These calculated values have been blurred a little, so none is exact.

The approximate r²SCAN result for the migration barrier for 3D percolation of diffusion of interstitial cobalt in ZnSe (F$\bar{4}$3m, zinc-blende, 1+ charge state, unpaired electrons: 2) is about 0.51 eV.
In this work, the migration barrier for 3D percolation for In migration by the interstitial mechanism in CaF2 (Fm-3m, fluorite-type, charge +3) (remark: r2SCAN's barrier changed by -0.52 eV from the smaller supercell to the larger, so it may not be converged in the cell's size; In r2SCAN a form with the displaced host atom further from the guest, or the host further rearranged, lies up to 0.4 eV below the lowest compact form; The lowest form's or the saddle's largest moves, in the smaller cell and then in HSE06, add up to over 0.8 Å, so HSE06's value is less sure) at the approximate r²SCAN level is about 1.91 eV.
For diffusion of interstitial helium in ordered Si$_{0.5}$Ge$_{0.5}$ (F$\bar{4}$3m, ordered zinc-blende, neutral charge state), we find the approximate r²SCAN migration barrier for 3D percolation to be 0.56 eV.
For diffusion of interstitial helium in Al (Fm$\bar{3}$m, fcc), approximate r²SCAN gives the migration barrier for 3D percolation as about 0.2 eV.
The E$_{m}$ along [0 0 1] that approximate r²SCAN assigns to diffusion of interstitial gallium in TiO$_{2}$ (P4$_{2}$/mnm, rutile, 3+ charge state) is 0.5 eV.
